Estimates, from a fitted model

Columns: ML-estimated E_g [electron-volts]; ML-estimated Young's modulus [GPa]; ML-estimated Debye θ [K]
ZrMg<sub>4</sub>N<sub>4</sub> is 2.8, 210, 663
KYS3O8 is 5.1, 39.8, 299
Rb<sub>2</sub>ZrBr<sub>0.3</sub>Cl<sub>5.7</sub> is 4.2, 20.6, 173
TlRb<sub>4</sub>Se<sub>7</sub> is 1.4, 23.2, 145
NaIn(BrO3)4 is 4.8, 36.0, 238
FeCs<sub>2</sub>Ge<sub>3</sub>S<sub>8</sub> is 2.3, 32.5, 209
Li<sub>0.92</sub>InAg<sub>0.08</sub>Se<sub>2</sub> (space group I-42d, #122) is 2.3, 39.6, 215
ZnSc1.6Y0.4Se4 (space group Fd-3m) is 1.4, 73, 263
Na<sub>0.05</sub>Li<sub>0.95</sub>GaO<sub>2</sub> is 5.5, 117, 533
KPr2Bi3Cl2O7 is 2.7, 68, 249
Ba<sub>0.9</sub>Ag<sub>2</sub>GeP<sub>0.1</sub>Se<sub>4</sub> is 1.6, 39.1, 171
Cu<sub>2</sub>ZnSn<sub>0.25</sub>Ge<sub>0.75</sub>S<sub>4</sub> is 1.9, 87, 337
I<sub>2</sub>W<sub>6</sub>O<sub>11</sub> is 1.2, 122, 259
AlGaAg<sub>2</sub>Se<sub>4</sub> is 2.2, 48.7, 205
Ba<sub>4</sub>Ge<sub>3</sub>S<sub>9</sub>Br<sub>2</sub> is 2.9, 39.3, 212
GdYb<sub>6</sub>LiSe<sub>11</sub> is 1.5, 66, 206
CuCs<sub>4</sub>Al<sub>2</sub>O<sub>6</sub> is 2.5, 55, 245
NaLiSn<sub>0.03</sub>HgGe<sub>0.97</sub>Se<sub>4</sub> is 1.9, 29.5, 178
AlZnSbSe is 1.8, 75, 275
KNdAs<sub>4</sub>S<sub>12</sub> is 2.2, 28.1, 212
SnAgKSe<sub>3</sub> is 1.6, 27.2, 155
TlNbS3 is 0.9, 46.0, 205
SbHgGeSe4 is 1.4, 36.9, 163
ZrS<sub>1.7</sub>O<sub>0.3</sub> is 2.0, 78, 303
CsH<sub>2</sub>I<sub>3</sub>O<sub>9</sub> is 4.1, 33.4, 208
H<sub>0.04</sub>F<sub>1.96</sub> is 5.6, 8.3, 155
Li0.97Na0.03MgP is 2.2, 97, 557
Rb7InPt3I22 is 1.3, 15.7, 108
SbMnVO<sub>5</sub> (space group P-1, #2) is 1.8, 113, 399
Rh<sub>2</sub>In<sub>2</sub>MgS<sub>7</sub> is 1.4, 85, 290
Ni<sub>0.93</sub>Fe<sub>0.07</sub>O (space group R-3m, #166) is 3.7, 224, 588
SnSrO<sub>2</sub> is 2.4, 70, 274